ML-r2SCAN gives crystalline ZrBiN₂ on an Al₂O₃ substrate (remark: a learned potential made the glass; this method failed a lab check) an eWF of 3.98 eV. ML-r2SCAN predicts that crystalline Ti3Cd on amorphous Al2O3 (remark: a learned potential made the glass; this method failed a lab check) has an eWF of 3.72 eV.